Approximate values: calculated results with some random noise added.

For reference, the approximate PBE0 binding energy (positive if they attract) (S_N(0) + Sc_Al(0) → S_N–Sc_Al(0)) for S on N's site next to Sc on Al's site in wurtzite AlN (P63mc) is about 0.5 eV.
For the hole barrier from the first layer into the second of the ZnSe/Zn0.6875Cd0.3125S0.375Se0.625 interface, coherently strained to (001)-oriented ZnSe, approximate HSE06 with spin–orbit coupling yields 0.1 eV.
For the segregation energy at the deepest site for Ni with Ca in solid solution (550 K), the approximate r2SCAN value is -1.6 eV.
With approximate r2SCAN, the binding energy (positive if they attract) (O_C(0) + C_i(0) → O_C–C_i(0)) for O on C's site next to interstitial C in C (Fd-3m) is 9.17 eV.
Modelling crystalline TiW/a-Al2O3, with 2 interfacial O atoms per nm² (remark: a learned potential made the glass) with approximate r2SCAN, one finds that the unrelaxed work of separation is about 2.80 J/m².
Approximate r2SCAN+rVV10 predicts the work of separation for AuSn (0001) (P6_3/mmc) grown on AlP (110) (F-43m) (remark: this method failed a lab check: work of separation) to be 0.60 J/m².
The table lists the approximate HSE06 binding energy (positive if they attract) (Fermi level at mid-gap) for a lanthanum–zirconium defect pair (LaAl–ZrAl) in alpha-Al2O3 (#167) as about -0.30 eV.
The approximate r2SCAN+rVV10 with HSE06 band edges data give the conduction offset (film less substrate) for the CdZnTe2 (001) (P-4m2) [zincblende (100)]/PbTiO3 (100) (P4mm) interface as 1.07 eV.
